Q: What does an ML model of a dielectric-dependent hybrid with spin–orbit coupling give for K0.5Ag0.5Ta0.5Nb0.5O3/Sr0.5Pb0.5SnO3 on SrTiO3(001) (remark: this method failed a lab check)?
A: The electron barrier from the first layer into the second is 0.71 eV.

Task: estimate the ML-r²SCAN result for neutral Va_Ir in Ir2TaAl [#225] (in the iridium-rich limit).
Answer: formation energy 0.06 eV

Q: What does ML-HSE give for Ac2O2Se [#25]?
A: The formation energy is -3.19 eV per atom.

Q: What does ML-r2SCAN+rVV10 give for SrSn4Te6 [P1]?
A: The electron effective mass is 0.41 electron masses.

Task: estimate the ML-HSE result for Ba3Y4O9 [#146] (remark: without LO-TO splitting).
Answer: highest zone-center phonon 671 cm⁻¹

Q: What does ML-HSE give for C_O in MgP2O6 [#15] (remark: further charges may be stable)?
A: The transition level above valence band (0/-1) is 3.97 eV.

Task: estimate the ML-HSE result for Al_Zn in Mg2CaZnSe4 [#121] (remark: further charges may be stable).
Answer: transition level above valence band (+1/0) 3.23 eV

Q: What does ML-r2SCAN+rVV10 give for K2BaSnTe4 [#121]?
A: The bulk modulus is 20.5 GPa.

Task: estimate the ML-r2SCAN+rVV10 result for Ba3V2S8 [#166].
Answer: bulk modulus 44.4 GPa

Q: What does ML-r²SCAN give for platinum containing dissolved rhenium at 450 kelvin?
A: The free energy of segregation to grain boundaries is -0.02 eV.

Q: What does ML-DD-RSH-CAM with spin-orbit coupling give for Al2TeS2 [I41md]?
A: The predicted band gap is 4.12 eV.

Task: estimate the ML-r2SCAN with hybrid band edges result for a-Si0.9Dy0.1O1.95/InP (remark: a learned potential made the glass; this method failed a lab check; 4f levels left out).
Answer: electron barrier 4.20 eV